| Crystal | Method | Remark | Schottky barrier to the conduction band [eV] |
|---|---|---|---|
| Ir₄Si₅(001) (P2₁/m)/AlInP₂(001) (P4̄m2) [zincblende (100)] stack | ML-r2SCAN+rVV10 with HSE06 band edges | this method failed a lab check | 1.04 |
| Fd-3m YNi2(111) on F-43m TiCoSb(110) | ML-r2SCAN+rVV10 with HSE06 band edges | this method failed a lab check | 0.71 |